| Compound | Space group | Theory | Free-carrier plasma frequency [eV] |
|---|---|---|---|
| Zr-Fe-In compound Zr3Fe8In | R3m | ML-DFT-r2SCAN | 2.48 |
| CaNb4Ru2Rh18Au2 | P1 | ML-DFT-r2SCAN | 3.28 |